Machine-learning estimates, not calculations

Calculations on Al(100) on a Ca3SnO(110) substrate with ML-r2SCAN+rVV10 (remark: this method failed a lab check: work of separation) yield an ideal work of separation of 1.1 J m-2. Calculations on the antifluorite-structured Na2O(111)/Ru(0001) interface with ML-r2SCAN+rVV10 (remark: this method failed a lab check: a work of adhesion's change between two substrates) yield an ideal work of separation of 0.76 J m-2. With ML-r2SCAN+rVV10, we obtain for Cr5B3(001) on a La3TaO7(100) substrate (remark: this method failed a lab check: work of separation) an ideal work of separation of 1.24 J m-2. With ML-r2SCAN+rVV10, we obtain for Pnma ZrPtGe(100) on I4/mmm HfH2(112) an ideal work of separation of 2.79 J m-2. With ML-r2SCAN+rVV10, we obtain for TaNi2(112) on a TiAlN2(001) [rock salt (100)] substrate an ideal work of separation of 3.84 J m-2. With ML-r2SCAN+rVV10, we obtain for Cd(0001) on Si-ended W5Si3(110) (W5Si3 structure) (remark: this method has passed no lab check, and failed one on pairs that react) an ideal work of separation of 1.37 J m-2. Calculations on Pm-3m YPt3(100) on Cmcm NbB(010) with ML-r2SCAN+rVV10 yield an ideal work of separation of 5.32 J m-2. Calculations on hexagonal CdS(10-10) on a TlInSe2(100) substrate with ML-r2SCAN+rVV10 yield an ideal work of separation of 0.34 J m-2. With ML-r2SCAN+rVV10, we obtain for hexagonal YSi2(10-11) on a TiAlN2(110) [rock salt (100)] substrate an ideal work of separation of 0.99 J m-2. Calculations on R-3m PtCoO2(0001) on Fm-3m Na2S(111) with ML-r2SCAN+rVV10 (remark: this method failed a lab check: work of separation) yield an ideal work of separation of 1.24 J m-2. Calculations on Cu2GeTe3(010) on a Ti3AlC(100) substrate with ML-r2SCAN+rVV10 yield an ideal work of separation of 2.14 J m-2. With ML-r2SCAN+rVV10, we obtain for HfRu(100) on a Ni2B(211) substrate an ideal work of separation of 5.08 J m-2.